crystal, symmetry, theory, electronic permittivity
Mg6Sb2PN, "Fm-3m, no. 225", ML-HSE06, 12.0
RbLuMnSe3, Cmcm, ML-r2SCAN and r2SCAN+rVV10, 5.12
Ca5NbPbS8, "P4322, no. 95", ML-HSE06, 6.26
CoGa2TiO6, "Imm2, no. 44", ML-HSE06, 4.28
LaY2GaO6, "Pna21, no. 33", ML-HSE06, 3.80
Tb3TeSe2NO4, "C2/m, no. 12", "ML-HSE06, on the structure from r2SCAN+U", 5.98
Ca4Ru3VO14, "C2, no. 5", ML-HSE06, 7.44
InTe3, "P1, no. 1", ML-r2SCAN and r2SCAN+rVV10, 13.7